Machine-learning estimates, not calculations

[ML-estimated r²SCAN+rVV10] La(111) on SrF2(110) (fluorite structure) (remark: this method failed a lab check: a work of adhesion's change between two substrates): work of separation = 0.9 J/m^2
[ML-estimated r²SCAN+rVV10] I4/mmm HfH2(101) on I-42d ZnGeP2(100) (remark: this method failed a lab check: work of separation): work of separation = 1.73 J/m^2